Machine-learning estimates, not calculations

estimated hybrid DFT (HSE06) gives carbon incorporated on the oxygen sublattice complexed with an aluminum vacancy (C_O–V_Al) in α-Al2O3 [R-3c, rhombohedral] (remark: shallow levels aren't counted) a trap level E_t − E_v (3−/−) of 4.65 eV.
ML-estimated hybrid DFT (HSE06) predicts that Si on Cu's site next to Sn on Cu's site in Cu2O [Pn-3m] (remark: shallow levels aren't counted) has a trap level E_t − E_v (0/+) of 1.11 eV.
ML-predicted hybrid DFT (HSE06) predicts that hafnium incorporated on the titanium sublattice complexed with manganese incorporated on the titanium sublattice (Hf_Ti–Mn_Ti) in tetragonal TiSrO3 (remark: shallow levels aren't counted) has a trap level E_t − E_v (2−/−) of 2.32 eV.
estimated hybrid DFT (HSE06) gives cadmium incorporated on the silicon sublattice complexed with tin incorporated on the silicon sublattice (Cd_Si–Sn_Si) in quartz (SiO2) [P3221, trigonal] (remark: shallow levels aren't counted) a trap level E_t − E_v (2−/−) of 3.06 eV.
surrogate hybrid DFT (HSE06) gives an oxygen vacancy complexed with interstitial beryllium (V_O–Be_i) in monoclinic ZrO2 (remark: shallow levels aren't counted) a trap level E_t − E_v (0/2+) of 4.4 eV.
estimated hybrid DFT (HSE06) predicts that lanthanum incorporated on the indium sublattice complexed with an indium vacancy (La_In–V_In) in bixbyite In2O3 [Ia-3, cubic] (remark: shallow levels aren't counted) has a trap level E_t − E_v (+/2+) of 0.49 eV.
surrogate hybrid DFT (HSE06) predicts that silver incorporated on the hafnium sublattice complexed with fluorine incorporated on the oxygen sublattice (Ag_Hf–F_O) in monoclinic HfO2 (remark: shallow levels aren't counted) has a trap level E_t − E_v (0/+) of 0.61 eV.
ML-estimated hybrid DFT (HSE06) gives interstitial C next to interstitial Co in beta-Ga2O3 [C2/m] (remark: shallow levels aren't counted) a trap level E_t − E_v (3+/4+) of 1.58 eV.
ML-hybrid DFT (HSE06) gives Be on Si's site next to Ge on C's site in 4H-SiC [P63mc] (remark: shallow levels aren't counted) a trap level E_t − E_v (+/2+) of 0.22 eV.
ML-hybrid DFT (HSE06) predicts that lutetium incorporated on the hafnium sublattice complexed with an oxygen vacancy (Lu_Hf–V_O) in HfSiO4 [I41/amd, tetragonal] (remark: shallow levels aren't counted) has a trap level E_t − E_v (3−/−) of 6.7 eV.
ML-hybrid DFT (HSE06) predicts that tantalum incorporated on the aluminum sublattice complexed with interstitial lithium (Ta_Al–Li_i) in aluminum nitride (AlN) (remark: shallow levels aren't counted) has a trap level E_t − E_v (2+/3+) of 2.9 eV.
ML-hybrid DFT (HSE06) predicts that silver incorporated on the gallium sublattice complexed with zinc incorporated on the gallium sublattice (Ag_Ga–Zn_Ga) in gallium nitride (GaN) (remark: shallow levels aren't counted) has a trap level E_t − E_v (3−/2−) of 2.3 eV.
surrogate hybrid DFT (HSE06) gives a vacancy of W next to interstitial vanadium (V, which isn't a vacancy) in 2H-WS2 [P63/mmc] (remark: shallow levels aren't counted) a trap level E_t − E_v (0/+) of 0.2 eV.
surrogate hybrid DFT (HSE06) predicts that Cd on La's site next to interstitial K in rhombohedral LaAlO3 [R-3c] (remark: shallow levels aren't counted) has a trap level E_t − E_v (0/+) of 0.43 eV.
ML-estimated hybrid DFT (HSE06) gives substitutional arsenic complexed with substitutional indium (As_C–In_C) in C [Fd-3m, cubic] (remark: shallow levels aren't counted) a trap level E_t − E_v (+/2+) of 0.51 eV.
estimated hybrid DFT (HSE06) predicts that fluorine incorporated on the oxygen sublattice complexed with iodine incorporated on the oxygen sublattice (F_O–I_O) in sinoite (Si2N2O) (remark: shallow levels aren't counted) has a trap level E_t − E_v (0/2+) of 3.16 eV.
ML-estimated hybrid DFT (HSE06) gives C on B's site next to P on B's site in h-BN [P63/mmc] (remark: shallow levels aren't counted) a trap level E_t − E_v (0/+) of 3.8 eV.
ML-estimated hybrid DFT (HSE06) gives oxygen on the scandium site complexed with tungsten incorporated on the scandium sublattice (O_Sc–W_Sc) in cubic Sc2O3 (remark: shallow levels aren't counted) a trap level E_t − E_v (+/2+) of 2.56 eV.
estimated hybrid DFT (HSE06) predicts that gallium incorporated on the zinc sublattice complexed with tin incorporated on the zinc sublattice (Ga_Zn–Sn_Zn) in zinc oxide (ZnO) (remark: shallow levels aren't counted) has a trap level E_t − E_v (+/2+) of 2.09 eV.
ML-predicted hybrid DFT (HSE06) gives C on O's site next to Mn on Zr's site in HfZrO4 [Pc] (an ordered alloy) (remark: shallow levels aren't counted) an acceptor ionization energy (−/0) of 3.64 eV.
ML-hybrid DFT (HSE06) predicts that Y on Ce's site next to Zn on Ce's site in ceria (CeO2) [Fm-3m] (remark: shallow levels aren't counted) has a trap level E_t − E_v (3−/−) of 1.31 eV.
estimated hybrid DFT (HSE06) gives selenium incorporated on the oxygen sublattice complexed with titanium incorporated on the yttrium sublattice (Se_O–Ti_Y) in bixbyite Y2O3 (remark: shallow levels aren't counted) a trap level E_t − E_v (+/3+) of 1.2 eV.
ML-hybrid DFT (HSE06) gives Ge on O's site next to interstitial Cu in rutile GeO2 [P42/mnm] (remark: shallow levels aren't counted) a trap level E_t − E_v (5+/6+) of 0.57 eV.
surrogate hybrid DFT (HSE06) predicts that substitutional aluminum complexed with substitutional zinc (Al_Ge–Zn_Ge) in Ge (remark: shallow levels aren't counted) has a trap level E_t − E_v (2−/−) of 0.28 eV.
ML-estimated hybrid DFT (HSE06) gives W on Ti's site next to interstitial C in anatase TiO2 [I41/amd] (remark: shallow levels aren't counted) a trap level E_t − E_v (0/+) of 3.33 eV.
ML-hybrid DFT (HSE06) predicts that gallium incorporated on the silicon sublattice complexed with nickel incorporated on the germanium sublattice (Ga_Si–Ni_Ge) in zinc blende Si0.5Ge0.5 [F-43m, cubic] (atomically ordered alloy) (remark: shallow levels aren't counted) has an acceptor ionization energy (−/0) of 0.37 eV.
estimated hybrid DFT (HSE06) predicts that hafnium incorporated on the silicon sublattice complexed with interstitial beryllium (Hf_Si–Be_i) in beta-Si3N4 [P63/m, hexagonal] (remark: shallow levels aren't counted) has an acceptor ionization energy (−/0) of 4.75 eV.
estimated hybrid DFT (HSE06) predicts that calcium incorporated on the silicon sublattice complexed with rhenium incorporated on the zirconium sublattice (Ca_Si–Re_Zr) in zircon (ZrSiO4) (remark: shallow levels aren't counted) has a trap level E_t − E_v (+/2+) of 0.7 eV.
ML-hybrid DFT (HSE06) predicts that indium incorporated on the gallium sublattice complexed with strontium incorporated on the gallium sublattice (In_Ga–Sr_Ga) in gallium arsenide (GaAs) (remark: shallow levels aren't counted) has a trap level E_t − E_v (0/+) of 0.03 eV.
surrogate hybrid DFT (HSE06) gives silicon incorporated on the cadmium sublattice complexed with a tellurium vacancy (Si_Cd–V_Te) in cadmium telluride (CdTe) (remark: shallow levels aren't counted) a trap level E_t − E_v (0/2+) of 1.14 eV.
surrogate hybrid DFT (HSE06) predicts that indium incorporated on the tin sublattice complexed with selenium incorporated on the oxygen sublattice (In_Sn–Se_O) in rutile SnO2 (remark: shallow levels aren't counted) has a trap level E_t − E_v (3+/5+) of 0.39 eV.